amorphous In2O3-SiO2-ZnO (28.1 mol% SiO2 and 15.6 mol% ZnO, balance In2O3) by ML-r2SCAN+rVV10 (remark: a learned potential made the glass) => formation energy -2.01 eV/atom
Li8IrO6 (R-3) by ML-r2SCANh (remark: without LO-TO splitting) => highest zone-center phonon 693 cm-1